crystal & space group & theory & remark & estimated band gap [eV] \\
\hline
Rb$_2$Li$_4$La$_8$ZrTe$_{14}$ & #15 & ML-r2SCAN+rVV10 & - & 0.00 \\
Ce$_2$MgSi$_2$ & #51 & ML-DFT-r2SCAN & - & 0.00 \\
Na2Zn2Si5O13 & C2 & ML-r2SCANh & - & 5.63 \\
HSe$_2$O$_5$Br & #216 & ML-r2SCAN+U+rVV10 & - & 3.55 \\
NbFeRhCo & #119 & ML-DFT-r2SCAN & - & 0.00 \\
Ba$_2$CuAu$_2$F$_{14}$ & #2 & ML-DFT-r2SCAN & - & 0.56 \\
Fe$_{10}$PdPtRh$_8$ & #123 & ML-DFT-r2SCAN & - & 0.00 \\
GeSe3 & Pnma & ML-r2SCAN+rVV10 & - & 0.73 \\
Ca$_2$MnZn$_3$F$_{12}$ & #136 & ML-r2SCAN+U & - & 3.56 \\
ScMgPd & #62 & ML-DFT-r2SCAN & - & 0.00 \\
TlBiSnS3 & P21/m & ML-r2SCAN+rVV10 & - & 0.89 \\
Zr8NiGa2 & C2/m & ML-DFT-r2SCAN & - & 0.00 \\
NaGa$_5$S$_8$ & #36 & ML-r2SCAN+rVV10 & - & 2.31 \\
Sr6Sc2Al4O15 & C2 & ML-DFT-r2SCAN & - & 4.75 \\
Sm$_2$WC$_2$ & #136 & ML-DFT-r2SCAN & 4f levels left out & 0.00 \\
In6Cu5Ag & Immm & ML-DFT-r2SCAN & - & 0.00 \\